ML estimates for known or invented materials (not first-principles results)

compound & symmetry & system & functional & remark & result \\
\hline
YRh4As & F-43m & - & ML-DFT-r2SCAN & - & ε″ (interband, 0.5 eV) 79 \\
Cd3 In10 Se21 Zn3 & C2 & - & ML-r2SCAN+rVV10 & - & atomisation energy per atom 3.22 eV per atom \\
B4 Ge1 O12 P1 Sb1(111) surface & P-1 & from the bulk band edges & ML-DFT-r2SCAN & - & CBM depth below vacuum 2.80 eV \\
CsNiCl3-type caesium cadmium bromide & - & Pr-on-Cd substitution, at the allowed chemical potentials that minimize its formation energy & ML-r2SCAN+rVV10 with HSE06 band edges & further charges may be stable & formation energy at the VBM for charge state +1 -1.81 eV \\
YSi(111) (Cmcm) deposited on CdSe(11-20) (P63mc) & - & - & ML-r2SCAN+rVV10 & - & interfacial dipole shift -0.80 eV \\
AuY5Fe4 & P4/mmm & - & ML-DFT-r2SCAN & - & lowest unscreened intraband plasma energy over electric-field directions 2.47 eV \\
R-3m PtTe(0001) on P63/mmc PtSb(10-10) & - & - & ML-r2SCAN+rVV10 & - & Φ(PtTe) − Φ(PtSb) 0.12 eV \\
AgGeSiP3 & Cc & - & ML-r2SCAN shifted to the HSE06 gap & - & n(0) 3.58 \\